Neural-network predictions for possibly hypothetical materials (not first-principles results)

MoO₂(010) [P2₁/c] contact on Ga₂Se₃(010) [Cc] | ML-r2SCAN+rVV10 with HSE06 band edges (remark: this method failed a lab check) | Schottky barrier Φn 1.37 eV
Ni₃C(101̄4) [R3̄c] contact on Y₂GeO₅(101̄) [C2/c] | ML-r2SCAN+rVV10 with HSE06 band edges (remark: this method failed a lab check) | Schottky barrier Φn 1.89 eV
Fm-3m Al(100) on P21/c NdS2(100) | ML-r2SCAN+rVV10 with HSE06 band edges (remark: this method failed a lab check; 4f levels left out) | Schottky barrier Φn -0.37 eV
Au(100) [Fm3̄m] contact on PbCl₂(100) [Pnma] | ML-r2SCAN+rVV10 with HSE06 band edges (remark: this method failed a lab check) | Schottky barrier Φn 1.51 eV
Au(111) [Fm3̄m] contact on V₂O₅(001) [P2₁/m] | ML-r2SCAN+rVV10 with HSE06 band edges (remark: this method failed a lab check) | Schottky barrier Φn 0.35 eV
WN(0001) [P6̄m2] contact on Y₃Al₅O₁₂(100) [Ia3̄d], fit 3 | ML-r2SCAN+rVV10 with HSE06 band edges (remark: this method failed a lab check) | Schottky barrier Φn 2.02 eV
NiSb₂(010) [Pnnm] contact on MoSe₂(0001) [P6₃/mmc] | ML-r2SCAN+rVV10 with HSE06 band edges (remark: this method failed a lab check) | Schottky barrier Φn 0.70 eV
Cr₂AlC(0001) [P6₃/mmc] contact on Ga₂O₃(0001) [R3̄c] | ML-r2SCAN+rVV10 with HSE06 band edges (remark: this method failed a lab check) | Schottky barrier Φn 0.55 eV
AuSn₄(010) [Ccce] contact on GeO₂(100) [P4₂/mnm] | ML-r2SCAN+rVV10 with HSE06 band edges (remark: this method failed a lab check) | Schottky barrier Φn -0.18 eV
Ti₅Si₃(101̄0) [P6₃/mcm] contact on CuAlTe₂(001) [I4̄2d] | ML-r2SCAN+rVV10 with HSE06 band edges (remark: this method failed a lab check) | Schottky barrier Φn 1.61 eV
I4/mcm W2B(101) on C2/c Y2SiO5(10-1) | ML-r2SCAN+rVV10 with HSE06 band edges (remark: this method failed a lab check) | Schottky barrier Φn 2.09 eV
NdTe(100) [Fm3̄m] contact on LiNbO₂(0001) [P6₃/mmc] | ML-r2SCAN+rVV10 with HSE06 band edges (remark: this method failed a lab check; 4f levels left out) | Schottky barrier Φn 2.13 eV
Pm-3n Nb3Sn(111) on R-3c Al2O3(01-12) | ML-r2SCAN+rVV10 with HSE06 band edges (remark: this method failed a lab check) | Schottky barrier Φn 3.42 eV
P-6m2 TaN(10-10) on F-43m ScNiSb(110) | ML-r2SCAN+rVV10 with HSE06 band edges (remark: this method failed a lab check) | Schottky barrier Φn 0.18 eV
HfTe₃(101̄) [P2₁/m] contact on Na₂PtO₂(010) [Immm] | ML-r2SCAN+rVV10 with HSE06 band edges (remark: this method failed a lab check) | Schottky barrier Φn 2.15 eV
Cd(0001) [P6₃/mmc] contact on Cs₂S₃(110) [Cmc2₁] | ML-r2SCAN+rVV10 with HSE06 band edges (remark: this method failed a lab check) | Schottky barrier Φn 1.23 eV
LaMg₃(111) [Fm3̄m] contact on BaAgP(101̄2) [P6₃/mmc] | ML-r2SCAN+rVV10 with HSE06 band edges (remark: this method failed a lab check) | Schottky barrier Φn 0.31 eV
Im-3m Nb(100) on Pnma Ca3AsN(001), fit 2 | ML-r2SCAN+rVV10 with HSE06 band edges (remark: this method failed a lab check) | Schottky barrier Φn 0.60 eV
Ti₃AlN(100) [Pm3̄m] contact on AgCu₂PS₄(110) [Pmn2₁] | ML-r2SCAN+rVV10 with HSE06 band edges (remark: this method failed a lab check) | Schottky barrier Φn 1.57 eV
ErSb(100) [Fm3̄m] contact on WS₂(0001) [P6₃/mmc] | ML-r2SCAN+rVV10 with HSE06 band edges (remark: this method failed a lab check; 4f levels left out) | Schottky barrier Φn 0.35 eV
V₃B₄(112) [Immm] contact on BaS₃(001) [P4̄2₁m] | ML-r2SCAN+rVV10 with HSE06 band edges (remark: this method failed a lab check) | Schottky barrier Φn 0.91 eV
Fddd TiSi2(111) on Pnma GeS(100) | ML-r2SCAN+rVV10 with HSE06 band edges (remark: this method failed a lab check) | Schottky barrier Φn 0.95 eV
Fe(110) [Im3̄m] contact on Sb₂Te₃(0001) [R3̄m] | ML-r2SCAN+rVV10 with HSE06 band edges (remark: this method failed a lab check) | Schottky barrier Φn -0.22 eV
CoSi(111) [P2₁3] contact on ZnO(101̄0) [P6₃mc] | ML-r2SCAN+rVV10 with HSE06 band edges (remark: this method failed a lab check) | Schottky barrier Φn 0.07 eV